Surrogate-model predictions

With ML-estimated r2SCAN+rVV10, we obtain for a MgCu2-type YPt2 (110)/cubic ScNiBi (110) junction (remark: this method failed a lab check: work of separation) a work of separation of 2.6 J/m².